About these data: all values are estimated by a machine-learned model of the named method and are neither calculated nor measured. Some random noise has been added.

Density functional theory with ML-estimated r2SCAN puts the relaxed interfacial work of separation for the interface between Ag(111) and Zr-terminated ZrB$_2$(0001) containing 6.6e14 Cl atoms per square centimetre (remark: not checked against measurements) at about 0.3 J m-2.
For reference, the ML-estimated r2SCAN relaxed work of separation (cost per unit area of detaching the film, with the impurity on the more favourable face) for Sb(0001) on NiSi(011) with Cr at 5.0 atoms per nm² trapped beneath the film (remark: not checked against measurements) is 1.2 J m-2.
The ML-estimated r²SCAN+rVV10 result for the work of separation (relaxed, with the impurity staying on whichever surface gives the lower energy) of the Ca(111)/B-terminated W$_2$B(001) junction incorporating an amount of H equivalent to 0.89 ML (remark: this method has passed no lab check, and failed one on pairs that react) is about 2.01 J m-2.
Using ML-estimated r²SCAN+rVV10, we find that the relaxed separation energy per unit area for Sn(100) bonded to ε-TaN-type TaN(11$\bar{2}$0) with 10.5 atoms of O per square nanometre in between (remark: this method has passed no lab check, and failed one on pairs that react) is 1.2 J m-2.
In ML-estimated r2SCAN, the work of separation (relaxed separated slabs minus the joined interface, per unit area, with the impurity on its preferred side) associated with a film of Pb(001) on N-terminated Ti$_3$AlN(001) with an amount of O equivalent to 1.09 ML at the interface (remark: not checked against measurements) is 0.1 J m-2.
For reference, the ML-estimated r2SCAN relaxed work of separation (cost per unit area of detaching the film, with the impurity on the more favourable face) for Sn(100) on Ni$_2$Si(210) with Cl impurities at 1.1e15 cm⁻² between them (remark: not checked against measurements) is 0.3 J m-2.
In ML-estimated r2SCAN, the work of separation after relaxation associated with Ru(0001) on MoO$_3$(100) with H impurities at 1.0e15 cm⁻² between them (remark: not checked against measurements) is 0.33 J m-2.
For the work of adhesion (energy per area to part the interface into relaxed surfaces, leaving the impurity where the energy is lower) of a layer of Ag(001) on a substrate of ZnO(10$\bar{1}$0) with F at an areal density of 3.0 nm^-2 sandwiched between them (remark: this method failed a lab check: a work of adhesion's change between two substrates), ML-estimated r²SCAN+rVV10 yields 1.04 J m-2.
Property: impurity-modified work of separation; system: an overlayer of Pt(111) on B-terminated ReB$_2$(0001) with 7.9 atoms of F per square nanometre at the buried interface (remark: not checked against measurements); ML-estimated r2SCAN value: 0.52 J m-2.
